Surrogate-model predictions for materials that may not exist:

Within ML-r2SCAN, LiCo2O4 (C2/c) (remark: without LO-TO splitting) is found to have a highest-frequency Γ mode without LO–TO splitting of 671 cm-1. SrPtNi(112) (Cmcm) was studied in ML-r2SCAN, where its electron work function equals 2.9 eV. Within an ML model of the study of adsorption in HSE06+D4 (starting from r2SCAN's structures), Sr3Pd4Bi4(110) (I-43m) is found to have a HSE06-D4 adsorption energy of H2O of -0.8 eV. Within ML-r2SCAN, a-HfO2 covered by HfIr (remark: a learned potential made the glass) is found to have a work of separation with slabs frozen at the interface geometry of 3.7 J/m². amorphous In17As14Sb31Se38 was studied in ML-r2SCAN+rVV10 (remark: a learned potential made the glass), where its mass density (ρ) equals 5.6 g cm⁻³. NaIrSe2 (Fd-3m) was studied in ML-r2SCAN, where its static relative permittivity equals 14. Within ML-r2SCAN, the (10-12) surface of Co3Bi6Pd2H5 (P-3m1) is found to have an electron work function of 4.1 eV. amorphous Ga14Se36S50 was studied in ML-r2SCAN (remark: a learned potential made the glass), where its DC dielectric constant equals 8. Within ML-r2SCAN, Pt5PbSi (P4/mmm) is found to have a shear modulus G of 59 GPa. The point defect I_O in MgCd7O8 (P3m1) was studied in ML-HSE06 (remark: further charges may be stable), where its (1+/0) CTL above the VBM equals 1.4 eV. Within ML-PBEsol, Sc8Fe3In4 (Pm-3m) is found to have a shear modulus G of 41 GPa. a cubic ZrRh3(111) contact to A-Nd2O3(0001) was studied in ML-r2SCAN+rVV10 with HSE06 band edges (remark: this method failed a lab check; 4f levels left out), where its Schottky barrier height for electrons equals 2.0 eV. Within an ML model of the study of a defect (r2SCAN, against HSE06's band edges), the point defect Ni_i in Mg2SnGeP4 (I-4) (remark: further charges may be stable) is found to have a defect formation energy at mid-gap under the most favorable growth conditions of 1.9 eV. The point defect v_Li in Li2HgGeTe2S2 (C2) was studied in ML-r2SCAN+rVV10 with HSE06 band edges (remark: further charges may be stable), where its (0/1−) CTL above the VBM equals 0.4 eV. Within ML-r2SCAN0, Ba4Pu3O10 (C2/m) is found to have a clamped-ion dielectric permittivity ε(∞) of 3.9. The point defect F_S in SnP2S6 (Cc) was studied in ML-HSE06 (remark: further charges may be stable), where its (0/1−) CTL above the VBM equals 1.7 eV. tetragonal BaNb4O6(001)/tetragonal Ca4As2O(001) was studied in ML-r2SCAN+rVV10 (remark: this method failed a lab check), where its W_sep equals 1.2 J/m². Cs8BaBe7Cr8Se24 (Cmcm) (carriers: both) was studied in ML-HSE06 with spin-orbit coupling where it matters, averaged at 300 K, over all directions, where its ⟨mh*⟩ (HSE06) equals 3.2 m₀. Within ML-r2SCAN, a-HfO2 covered by Tc3Ti (remark: a learned potential made the glass) is found to have a work of separation with slabs frozen at the interface geometry of 3.0 J/m². amorphous 75TiO2·23.1Ga2O3·1.9In2O3 was studied in ML-r2SCAN+rVV10 (remark: a learned potential made the glass), where its ΔEf equals -2.8 eV/atom. Within ML-r2SCAN, Sc2Cu(SO4)2(TeO3)2 (P-1) is found to have a shear modulus G of 34 GPa. MgZnBeO3 (Pna21) was studied in ML-r2SCAN, quasi-harmonic to first order, where its direction-averaged linear expansion coefficient αL(300 K) computed with the r2SCAN functional equals 5 ×10⁻⁶ K⁻¹. amorphous Mg35Nb24Se41 was studied in ML-r2SCAN+rVV10 (remark: a learned potential made the glass), where its tensile modulus equals 60 GPa. Cs2V2H3F12 (P-1) was studied in ML-r2SCAN+U, where its bulk elastic modulus equals 17 GPa.